Formula  Space group  Method  Result
Ra2Be4Sn3O12  P212121  ML-r²SCAN0  ε∞ 3.27
BaRaAcCeO8  I-4  ML-HSE06  ε∞ 4.00
Sr2Ag2US6  C2/m  ML-r2SCAN  electronic dielectric permittivity εel (r2SCAN meta-GGA) 6.54
Tl2CuVTe4  C2  ML-r2SCAN  electronic dielectric permittivity εel (r2SCAN meta-GGA) 13.5
Tm2CdS4  Pnma  ML-HSE06  ε∞ 5.31
MgInO(BO3)  Pnma  ML-r2SCAN  ε∞ 3.25
CsTl3Li12Si4O16  I4/m  ML-HSE06  ε∞ 3.23
ZrCo2SiSn2O8  C2  ML-r2SCAN  ε∞ 4.96
LiCdBrO4  Pna21  ML-r2SCAN  ε∞ 3.23
MgZn4O5  I4/m  ML-r2SCAN  ε∞ 4.33
UInBi3Pb3O12  P-1  ML-r2SCAN  electronic dielectric permittivity εel (r2SCAN meta-GGA) 5.70
Be4NbVN6  P1  ML-r2SCAN  electronic dielectric permittivity εel (r2SCAN meta-GGA) 7.49
Ho2OCl3  C2/m  ML-r2SCAN  ε∞ 4.47
Ca2GdTaO6  P21/c  ML-HSE06  ε∞ 3.90
Na2Ba2(O2)3  P2_1/c  ML-HSE06, on the structure from r²SCAN  ε∞ 2.92
Na3AuS4  P-3  ML-r²SCAN and r²SCAN+rVV10  ε∞ 5.10
FeCuBi12Se10S10  P2_1  ML-HSE06  ε∞ 12.2
CaMgCdP2  P2_1/m  ML-r2SCAN  electronic dielectric permittivity εel (r2SCAN meta-GGA) 8.3
K5BiO4  P2_1/c  ML-r2SCAN  electronic dielectric permittivity εel (r2SCAN meta-GGA) 3.03
V15P64S  C2  ML-r2SCAN  electronic dielectric permittivity εel (r2SCAN meta-GGA) 14.8
Cs3PaF8  I4/mmm  ML-r2SCAN  ε∞ 2.26
LiYZnP2  P3m1  ML-r²SCANh  ε∞ 9.9
NaUInAs6O20  Pbcm  ML-HSE06  ε∞ 2.89
CdLa2HfO6  R3  ML-HSE06  ε∞ 4.17